Machine-learning estimates, not calculations

GaAs [F-43m], Y migration by the interstitial mechanism, zinc-blende, charge +3; ML-DFT-HSE06; migration barrier 1.73 eV
SnO [P4/nmm], K migration by the interstitial mechanism, tetragonal, charge +1; ML-predicted DFT-HSE06; migration barrier 0.56 eV
zinc-blende ZnSe, V_Zn-mediated Re_Zn diffusion, q=+3; ML-predicted DFT-r2SCAN; migration barrier 2.09 eV
In2O3 [Ia-3], Ta migration by the interstitial mechanism, bixbyite, charge +4; surrogate DFT-HSE06; migration barrier 1.63 eV
monoclinic zirconia, V_Zr-mediated Fe_Zr diffusion, q=-3; ML-predicted DFT-HSE06; migration barrier 2.82 eV
diamond-cubic carbon, interstitial B (B_i) diffusion, q=+3; ML-predicted DFT-r2SCAN; migration barrier 1.22 eV
zinc-blende aluminum arsenide, interstitial W (W_i) diffusion, q=+2; surrogate DFT-r2SCAN; migration barrier 1.45 eV
3C-silicon carbide, interstitial Cu (Cu_i) diffusion, q=0; ML-predicted DFT-r2SCAN; migration barrier 1.39 eV
zircon-type hafnium silicate, interstitial Mo (Mo_i) diffusion, q=+6; ML-DFT-r2SCAN; migration barrier 1.36 eV
ordered crystalline IGZO, interstitial Ar (Ar_i) diffusion, q=0; ML-estimated DFT-HSE06; migration barrier 1.02 eV
LaAlO3 [R-3c], B migration by the interstitial mechanism, rhombohedral, charge +1; ML-DFT-r2SCAN; migration barrier 1.48 eV
hexagonal lanthanum oxide, interstitial Zr (Zr_i) diffusion, q=+2; estimated DFT-r2SCAN; migration barrier 1.58 eV
ZnO [P63mc], C migration by the vacancy mechanism, wurtzite, on Zn's site, paired with a vacancy of Zn, charge 0; ML-predicted DFT-HSE06; migration barrier 2.68 eV
θ-alumina, V_Al-mediated W_Al diffusion, q=0; estimated DFT-r2SCAN; migration barrier 3.04 eV
fluorite-type cobalt disilicide, V_Si-mediated Au_Si diffusion; surrogate DFT-r2SCAN; migration barrier 1.73 eV
GaN [P63mc], Ba migration by the interstitial mechanism, wurtzite, charge +2; surrogate DFT-HSE06; migration barrier 1.05 eV